{"compound": "Re3Ag gate electrode on amorphous HfO2", "method": "ML-r2SCAN meta-GGA", "remark": "a learned potential made the glass", "work of adhesion Wad for rigid separation [J m⁻²]": 1.1}
{"compound": "crystalline Zr3AlC4 gate electrode on amorphous HfO2, with 7 O/nm² at the interface", "method": "ML-r2SCAN meta-GGA", "remark": "a learned potential made the glass", "work of adhesion Wad for rigid separation [J m⁻²]": 2.6}
{"compound": "PtW gate electrode on amorphous HfSiO4", "method": "ML-r2SCAN meta-GGA", "remark": "a learned potential made the glass", "work of adhesion Wad for rigid separation [J m⁻²]": 1.1}
{"compound": "crystalline Zr3Y gate electrode on amorphous HfO2, with 2 O/nm² at the interface", "method": "ML-r2SCAN meta-GGA", "remark": "a learned potential made the glass", "work of adhesion Wad for rigid separation [J m⁻²]": 3.9}
{"compound": "Re3Co gate electrode on amorphous SiO2", "method": "ML-r2SCAN meta-GGA", "remark": "a learned potential made the glass", "work of adhesion Wad for rigid separation [J m⁻²]": 1.2}
{"compound": "Be3V on amorphous Al2O3", "method": "ML-r2SCAN meta-GGA", "remark": "a learned potential made the glass", "work of adhesion Wad for rigid separation [J m⁻²]": 2.6}
{"compound": "largely disordered VZr on amorphous Al2O3", "method": "ML-r2SCAN meta-GGA", "remark": "a learned potential made the glass", "work of adhesion Wad for rigid separation [J m⁻²]": 4.1}
{"compound": "crystalline Ti3HfN4 gate electrode on amorphous Al2O3", "method": "ML-r2SCAN meta-GGA", "remark": "a learned potential made the glass", "work of adhesion Wad for rigid separation [J m⁻²]": 1.4}
{"compound": "CoMg on amorphous ZrO2 with 2 O/nm² between them", "method": "ML-r2SCAN meta-GGA", "remark": "a learned potential made the glass", "work of adhesion Wad for rigid separation [J m⁻²]": 2.9}
{"compound": "crystalline RuW on amorphous HfSiO4 with 4.5 O/nm² between them", "method": "ML-r2SCAN meta-GGA", "remark": "a learned potential made the glass", "work of adhesion Wad for rigid separation [J m⁻²]": 1.5}
{"compound": "crystalline Hf3WN4 on amorphous ZrO2 with 4.5 O/nm² between them", "method": "ML-r2SCAN meta-GGA", "remark": "a learned potential made the glass", "work of adhesion Wad for rigid separation [J m⁻²]": 5.5}
{"compound": "Zr3Ti gate electrode on amorphous HfO2", "method": "ML-r2SCAN meta-GGA", "remark": "a learned potential made the glass", "work of adhesion Wad for rigid separation [J m⁻²]": 3.9}
{"compound": "NbCu gate electrode on amorphous HfSiO4", "method": "ML-r2SCAN meta-GGA", "remark": "a learned potential made the glass", "work of adhesion Wad for rigid separation [J m⁻²]": 1.1}
{"compound": "crystalline HfAlC2 gate electrode on amorphous ZrO2, with 7 O/nm² at the interface", "method": "ML-r2SCAN meta-GGA", "remark": "a learned potential made the glass", "work of adhesion Wad for rigid separation [J m⁻²]": 3.0}
{"compound": "Y3Co gate electrode on amorphous Al2O3", "method": "ML-r2SCAN meta-GGA", "remark": "a learned potential made the glass", "work of adhesion Wad for rigid separation [J m⁻²]": 3.5}
{"compound": "FeSb gate electrode on amorphous ZrO2, with 7 O/nm² at the interface", "method": "ML-r2SCAN meta-GGA", "remark": "a learned potential made the glass", "work of adhesion Wad for rigid separation [J m⁻²]": 2.0}